Predictions of a model fitted to DFT for known or invented materials (not simulated directly):

At the ML-DFT (r2SCAN) level, CuGa2PSe2 (space group I-4m2) shows an electronic permittivity by r2SCAN of 9.8. According to ML-DFT (r2SCAN), Li3TlGa2O6 (space group P1) has an electronic permittivity of 3.76. According to ML-hybrid DFT (HSE06), Zr5MoO13 (space group P21/c) has an electronic permittivity of 4.73. According to ML-hybrid DFT (HSE06), KLiZr2F10 (space group C2/m) has an electronic permittivity of 2.19. At the ML-DFT (r2SCAN) level, BiPbO2I (space group I4mm) shows an electronic permittivity by r2SCAN of 6.71. At the ML-DFT (r2SCAN) level, In4ZnSi5Ge4As6 (space group Pmmm) shows an electronic permittivity by r2SCAN of 13.3. According to ML-hybrid DFT (HSE06), MgBaTe2O6 (space group Cmcm) has an electronic permittivity of 3.29. According to ML-hybrid DFT (HSE06), GeH2At2 (space group C2/m) has an electronic permittivity of 6.62. According to ML-hybrid DFT (HSE06), Na2Al2Ge3O10·2H2O (space group Fdd2) has an electronic permittivity of 2.40. At the ML-DFT (r2SCAN) level, AgCuSc6O12 (space group R-3) shows an electronic permittivity of 6.88. According to ML-hybrid DFT (HSE06), CoLi4TeO6 (space group C2) has an electronic permittivity of 3.37. At the ML-r2SCAN and r2SCAN+rVV10 level, AlInMgS4 (space group I-4) shows an electronic permittivity of 4.54. At the ML-DFT (r2SCAN) level, Pb2SO4F2 (space group C2/c) shows an electronic permittivity of 3.49. According to ML-hybrid DFT (HSE06), Sr2Ga2OSe2F2 (space group I4/mmm) has an electronic permittivity of 5.21. According to ML-DFT (r2SCAN), CuGaSrAs6C2 (space group I-4) has an electronic permittivity by r2SCAN of 11.4. According to ML-DFT (r2SCAN), KPr3Ti4O13 (space group P-1) has an electronic permittivity by r2SCAN of 4.68. According to ML-r2SCAN+U and HSE06, CoSrF6 (space group R-3) has an electronic permittivity of 2.54. According to ML-r2SCAN and HSE06, Na4TeO5 (space group I4) has an electronic permittivity of 2.76. At the ML-HSE06, on the structure from r2SCAN level, HoLuHf2O7 (space group Cm) shows an electronic permittivity in HSE06 of 3.79. At the ML-r2SCANh level, La2O2Te (space group I4/mmm) shows an electronic permittivity of 5.85. According to ML-hybrid DFT (HSE06), BaMgP2O7 (space group P21/c) has an electronic permittivity of 2.55. At the ML-HSE06, on the structure from r2SCAN+U level, FeBiCaAsO6 (space group P1) shows an electronic permittivity of 4.37. According to ML-DFT (r2SCAN), Ba2Pd2S6 (space group P21/c) has an electronic permittivity by r2SCAN of 7.93. According to ML-HSE06, on the structure from r2SCAN+rVV10, As2Te2Se (space group P21/c) has an electronic permittivity in HSE06 of 11.9. According to ML-DFT (r2SCAN), MgSrSiO4 (space group Pnma) has an electronic permittivity of 2.80. According to ML-DFT (r2SCAN), RbAu2PO4 (space group I-42d) has an electronic permittivity by r2SCAN of 3.33. According to ML-DFT (r2SCAN), Ca2P2S6 (space group C2/m) has an electronic permittivity of 4.62. At the ML-hybrid DFT (HSE06) level, Ba2Cd3CuF12 (space group P3) shows an electronic permittivity of 2.40. At the ML-hybrid DFT (HSE06) level, BiLiO2 (space group Pna21) shows an electronic permittivity of 4.27. According to ML-r2SCAN and r2SCAN+rVV10, Bi4In8Se9S3 (space group P1) has an electronic permittivity of 10.7. According to ML-DFT (r2SCAN), InY3S6 (space group R3) has an electronic permittivity by r2SCAN of 6.24. According to ML-HSE06, on the structure from r2SCAN+U, TiMnGeO5 (space group P-1) has an electronic permittivity of 4.28.